Estimated by a model fitted to DFT

Crystal	Space group	Case	Theory	Result
α-Al2O3	-	In_Al substitution next to a Cu_i interstitial	ML-HSE06	binding energy with pair and constituents neutral 1.08 eV
o-HfO2	Pca21	substitutional Cd on the Hf site in the first coordination shell of an interstitial Ni atom	ML-HSE06	binding energy of the complex formed via Cd_Hf(-2) + Ni_i(-2) → Cd_Hf–Ni_i(-4) 0.04 eV
4H-SiC	-	vanadium dopant on a Si site complexed with a Cu interstitial	estimated HSE06	binding energy (positive if they attract) (Fermi level at mid-gap) 0.9 eV
bixbyite Sc2O3	-	Be_Sc-In_Sc complex	ML-HSE06	binding energy (positive if they attract) (Be_Sc(-1) + In_Sc(0) → Be_Sc–In_Sc(-1)) 0.16 eV